Task: estimate the ML-r²SCAN+rVV10 result for C12H10N2O5Pb (#9).
Answer: predicted smallest direct band-gap energy Eg,dir 3.18 eV

Task: estimate the ML-HSE06 + spin-orbit coupling result for the junction between In0.5625Al0.25Ga0.1875As and GaAs, coherently strained to (110)-oriented In0.125Ga0.875As.
Answer: predicted energy gap of the second layer 1.14 eV

Task: estimate the ML-r²SCAN with HSE06 band edges result for an I-on-O substitution (I_O) in Ba2Bi2O5 (#14) (Δμ at the growth limit of lowest defect ΔHf) (remark: further charges may be stable).
Answer: formation energy (charge -1, Fermi level at VBM) 5.83 eV

Task: estimate the ML-r2SCAN result for Y2Si5Ga3 (#72).
Answer: average imaginary part of the interband relative permittivity (800–2500 nm) 50.9

Task: estimate the ML-r²SCAN shifted to the HSE06 gap result for Rb3K(ZrO3)2 (P-3m1).
Answer: absorption coefficient at 589 nm from direct transitions 0.0 per μm

Q: What does ML-r2SCAN give for Ti3InO (#63)?
A: The width of the largest phonon bandgap is 73 cm⁻¹.

Q: What does ML-r2SCAN give for Sr4Pb4N (#139)?
A: The elastic stiffness C13 is 21 GPa.

Q: What does ML-HSE06 give for H at an interstitial site (H_i) in BaWTeO5F2 (#14) (remark: further charges may be stable)?
A: The (−/0) level's depth below the conduction band minimum is 0.41 eV.

Task: estimate the ML-r²SCAN + spin-orbit coupling result for Y4CO8 (#156).
Answer: conduction-band spin splitting 0.1 meV

Q: What does ML-r2SCAN give for Mg3In6Ga6Si4Ag2 (R-3m)?
A: The bare conduction-electron plasma energy Ep is 4.89 eV.

Q: What does ML-r²SCAN+rVV10 shifted to the HSE06 gap give for CsLiZnS2 (#119)?
A: The n at 589 nm is 2.15.

Task: estimate the ML-r²SCAN+rVV10 result for Rb3TlTe2 (#72).
Answer: elastic stiffness C13 9 GPa

Q: What does ML-r2SCAN give for Cu3Zn5 (#69)?
A: The reflectivity at 550 nm is 65.3 %.

Q: What does ML-r²SCAN+rVV10 with HSE06 band edges give for P vacancy in CaPTe3 (P21/c) (in the growth that favours it most) (remark: further charges may be stable)?
A: The formation energy (charge +1, Fermi level at VBM) is 0.46 eV.

Task: estimate the ML-r²SCAN+rVV10 result for Pa-3 PdSb2(100) on P-4m2 Si3Ge(110) [diamond structure (100)].
Answer: interfacial dipole energy -0.07 eV

Q: What does ML-r²SCAN+rVV10 give for AgMn3O2S4 (P-3m1)?
A: The reflectivity at 550 nm is 31.9 %.